A fitted model's guesses for possibly hypothetical materials (not simulated directly).

With ML-r2SCAN, we obtain for Y12Co20Ge8Au7 [I-4m2] an estimated VBM–CBM gap of 0.0 eV.